* amorphous Al34Si34C18Zr14 oxide: ML-r2SCAN+rVV10 (remark: a learned potential made the glass) formation energy E_f -3.00 eV/atom
* a-Zr0.71Hf0.17Al0.12O0.322N1.079: ML-r2SCAN+rVV10 (remark: a learned potential made the glass) formation energy E_f -2.10 eV/atom
* amorphous Sb69In9Te12Se10: ML-r2SCAN+rVV10 (remark: a learned potential made the glass) formation energy E_f 0.01 eV/atom
* amorphous Si45B31Ca24 oxide: ML-r2SCAN+rVV10 (remark: a learned potential made the glass) formation energy E_f -2.95 eV/atom
* amorphous 64.9HfO2-23.6Ta2O5-11.5Al2O3 (mol%): ML-r2SCAN+rVV10 (remark: a learned potential made the glass) formation energy E_f -3.39 eV/atom
* amorphous 61.3Al2O3-38.7GeO2 (mol%): ML-r2SCAN+rVV10 (remark: a learned potential made the glass) formation energy E_f -2.80 eV/atom
* a-Ag16Ge5Te79: ML-r2SCAN+rVV10 (remark: a learned potential made the glass) formation energy E_f 0.08 eV/atom
* amorphous 37Al2O3-55.1SiO2-8Na2O (mol%): ML-r2SCAN+rVV10 (remark: a learned potential made the glass) formation energy E_f -3.04 eV/atom
* amorphous 44.1SiO2-39.5HfO2-13Al2O3-3.4ZrO2 (mol%): ML-r2SCAN+rVV10 (remark: a learned potential made the glass) formation energy E_f -3.27 eV/atom
* amorphous 88.3MgO-7.3Y2O3-3.4B2O3-1.1Ga2O3 (mol%): ML-r2SCAN+rVV10 (remark: a learned potential made the glass) formation energy E_f -2.97 eV/atom
* a-Si0.52B0.48O0.755N0.67: ML-r2SCAN+rVV10 (remark: a learned potential made the glass) formation energy E_f -1.84 eV/atom
* amorphous 47SiO2·27ZrO2·26HfO2: ML-r2SCAN+rVV10 (remark: a learned potential made the glass) formation energy E_f -3.31 eV/atom
* a-Si0.8Zr0.2O0.687N0.875: ML-r2SCAN+rVV10 (remark: a learned potential made the glass) formation energy E_f -1.94 eV/atom
* a-Si0.7Ba0.3O0.435N0.844: ML-r2SCAN+rVV10 (remark: a learned potential made the glass) formation energy E_f -1.82 eV/atom
* a-Si48C33N19 (ρ = 2.122 g/cm³): ML-r2SCAN+rVV10 (remark: a learned potential made the glass) formation energy E_f 0.03 eV/atom
* amorphous 70.1SiO2-17.5Y2O3-12.3B2O3 (mol%): ML-r2SCAN+rVV10 (remark: a learned potential made the glass) formation energy E_f -3.13 eV/atom